{"formula": "Te4Pd2Se3O14", "sg": "Cm, monoclinic", "case": "at 300 K", "xc": "ML-r2SCAN+rVV10", "4ph percentage of the scattering rate of heat-carrying modes": 12.3}
{"formula": "Y9Al2SnSb9S32", "sg": "P4/nmm", "xc": "ML-r2SCAN shifted to the HSE06 gap", "index of refraction n for 589 nm light": 3.40}
{"formula": "Ca2As6Pd3Pt3Rh2", "sg": "C2/m, monoclinic", "xc": "ML-r²SCAN", "interband imaginary permittivity ε″ at 5 eV": 7.33}
{"formula": "Ti4Al2CO", "sg": "P-3m1", "xc": "ML-r²SCAN", "ħω_p (max) [eV]": 3.20}
{"formula": "P-31m BaSb2O6(10-12) on Fd-3m YIr2(100)", "xc": "ML-r2SCAN+rVV10", "closest atomic contact across the interface [angstrom]": 2.12}
{"formula": "Zr4PtSb", "sg": "I422, tetragonal", "xc": "ML-r²SCAN", "modulus of hydrostatic compression [GPa]": 127}
{"formula": "Sc2CaZn6", "sg": "P6/mmm, hexagonal", "xc": "ML-r²SCAN", "−Re(ε)/Im(ε) at a wavelength of 633 nm": 0.80}
{"formula": "Sc3Nb2In3Te7S7(122) surface", "sg": "P-1, triclinic", "case": "from the bulk band edges", "xc": "ML-r²SCAN", "electron affinity [eV]": 4.96}
{"formula": "BaSrGe2C2", "sg": "Cmmm, orthorhombic", "xc": "ML-r²SCAN", "cohesion energy [eV atom⁻¹]": 4.82}
{"formula": "Sr3Ca3B6P2O20", "sg": "R-3c, rhombohedral", "xc": "ML-r²SCAN", "Frohlich constant for electrons": 3.42}
{"formula": "CdMnIO6", "sg": "P-31c, trigonal", "xc": "ML-r2SCAN+U", "c-axis electron effective mass [m_0]": 1.56}
{"formula": "Ca5OSe4", "sg": "I4, tetragonal", "xc": "ML-r2SCAN+rVV10", "vibrational free energy F_vib at T = 600 K [meV atom⁻¹]": -150}
{"formula": "K3(B12H12)I", "sg": "R-3m, rhombohedral", "case": "at 300 K", "xc": "ML-r²SCAN", "lattice thermal conductivity [W/m-K]": 0.83}
{"formula": "CsLaNdHgTe4", "sg": "P21/c, monoclinic", "case": "neutral V_{Hg} center, Hg-rich", "xc": "ML-r2SCAN+rVV10", "remark": "4f moments left out", "total magnetic moment change ΔM [Bohr magnetons]": 0.01}
{"formula": "La3In2Ge4", "sg": "C2/m, monoclinic", "xc": "ML-r²SCAN", "lowest free-carrier plasma energy [eV]": 2.41}
{"formula": "K2Pb(SiO3)2", "sg": "R-3m, rhombohedral", "xc": "ML-r2SCAN + spin-orbit coupling", "conduction band spin splitting parameter α_c [eV Å]": 0.0000}
{"formula": "Nd(OH)2Cl", "sg": "P21/m", "xc": "ML-r2SCAN+rVV10", "average sound velocity [km/s]": 2.71}
{"formula": "Ti5Sn3N", "sg": "P63/mcm, hexagonal", "xc": "ML-r²SCAN", "CIE L*": 75.1}
{"formula": "Pr4C2TeSe", "sg": "P-6m2, hexagonal", "xc": "ML-r²SCAN", "elastic constant C11 [GPa]": 144}
{"formula": "La2Al2Cl", "sg": "P63/mmc", "xc": "ML-r2SCAN+rVV10", "minimum unscreened ħω_p over polarizations [eV]": 1.78}
{"formula": "LaPdV6", "sg": "P4/mmm, tetragonal", "xc": "ML-r²SCAN", "interband imaginary permittivity ε″ at 3 eV": 18.2}
{"formula": "FeB3Pd3Pt6", "sg": "C2/m, monoclinic", "xc": "ML-r²SCAN", "reflectance (λ = 450 nm) [%]": 54.1}
{"formula": "ErAuSn", "sg": "F-43m, cubic", "case": "at 300 K", "xc": "ML-r²SCAN", "C_v-weighted anharmonic phonon linewidth as % of frequency": 0.72}
{"formula": "La2NiRh3", "sg": "R-3m, rhombohedral", "xc": "ML-r²SCAN", "reflectance (λ = 550 nm) [%]": 55.3}
{"formula": "K3Ba2Co2Ni3F21", "sg": "I-4, tetragonal", "case": "at 300 K", "xc": "ML-r2SCAN+U", "C_V per unit volume [MJ/(m³ K)]": 2.51}
{"formula": "Zr9Fe6S8O16", "sg": "P-1, triclinic", "xc": "ML-r2SCAN+U", "energy of the lowest non-ferromagnetic order relative to the ferromagnetic state [meV per magnetic atom]": -70}
{"formula": "Ca3V2O3Se4", "sg": "P63, hexagonal", "xc": "ML-r²SCAN", "vibrational free energy F_vib at T = 200 K [meV atom⁻¹]": 22.6}
{"formula": "MgNb4ZnO12", "sg": "P-1, triclinic", "xc": "ML-r2SCAN+U+rVV10", "c_V(298 K) [J g⁻¹ K⁻¹]": 0.511}
{"formula": "Ba4Se3Cl2", "sg": "C2/m, monoclinic", "xc": "ML-HSE", "estimated smallest direct gap [eV]": 3.48}
{"formula": "monocalcium dialuminate (CaAl4O7)", "sg": "Pmn21, orthorhombic", "case": "O_{Al} center", "xc": "ML-HSE", "remark": "further charges may be stable", "(+1/0) charge transition level below the CBM [eV]": 4.43}
{"formula": "NiVP2O7", "sg": "C2", "case": "at 300 K", "xc": "ML-r2SCAN+U", "median lifetime of the phonons responsible for heat conduction [ps]": 2.21}
{"formula": "Be3Si2O7", "sg": "I4/mmm", "case": "at 300 K", "xc": "ML-r²SCAN", "C_v-weighted anharmonic phonon linewidth as % of frequency": 0.67}